A fitted model's guesses for materials that may not exist.

Calculations on the (10$\bar{1}$1) facet of LaPd$_{2}$Cu$_{3}$ (P6/mmm) with ML-r2SCAN yield a work function of 3.79 eV. With ML-r²SCAN with HSE06 band edges, we obtain for N on O's site in CaAu2O4 (I41/a) (remark: further charges may be stable) a transition level above valence band (0/-1) of 2.64 eV. Calculations on Y on Zr's site in ZrF4 (P21/c) with ML-HSE06 (remark: further charges may be stable) yield a transition level above valence band (0/-1) of 1.28 eV. Calculations on Ba2V2O7 (P-1) with ML-r2SCAN yield a bulk modulus of 54 GPa. With ML-r2SCAN, we obtain for tetragonal Gd2CuB (P4/mmm, #123) a resistivity at 300 K of 50 μΩ cm. With ML-r²SCAN on a learned potential's paths, we obtain for Ni migration by the vacancy mechanism in Ba2BeNiSe2SO (P3m1) (path: the easiest) a migration barrier of 1.11 eV. With ML-r2SCAN, we obtain for Y$_{3}$Si$_{5}$/InP (110) an interface energy of -0.13 J/m². Calculations on Ag(111) on SrF2(111) (fluorite structure) with ML-r²SCAN+rVV10 with HSE06 band edges yield an electron barrier of 3.66 eV. Calculations on ordered Cs$_{0.25}$Rb$_{0.75}$GaAsH (P2$_{1}$) with ML-r²SCAN+rVV10 yield a hole mass of 1.35 m_e. With ML-r²SCAN+rVV10, we obtain for Ir (001)/graphite-type C (0001) (remark: this method failed a lab check) a work of separation of 0.63 J/m². With ML-r2SCAN, we obtain for the (110) surface of Y2(CN2)3 (C2/m) a surface energy of 0.62 J/m2. With ML-r²SCAN+rVV10, we obtain for amorphous zirconium lanthanum oxynitride (Zr$_{0.57}$La$_{0.43}$O$_{1.506}$N$_{0.186}$) (remark: a learned potential made the glass) a Young's modulus of 106 GPa. Calculations on Cr2Rh9Zn (P4/mmm) with ML-r2SCAN yield a plasma frequency of 4.71 eV. Calculations on the point defect F$_\text{O}$ in K$_{2}$CoO$_{3}$ (P2$_{1}$/m) (Δμ at the growth limit of lowest defect ΔH$_{f}$) with ML-r²SCAN with HSE06 band edges (remark: further charges may be stable) yield a formation energy with Fermi level in mid gap of 0.85 eV. Calculations on the single-layer ZrSe$_{3}$/WSi$_{2}$ (110) interface with ML-r²SCAN+rVV10 with HSE06 band edges (remark: this method failed a lab check) yield an electron barrier of 0.28 eV. Calculations on Fd-3m YNi2(110) on Fm-3m NiO(100) with ML-r²SCAN+rVV10 with HSE06 band edges (remark: this method failed a lab check) yield an electron barrier of 2.26 eV.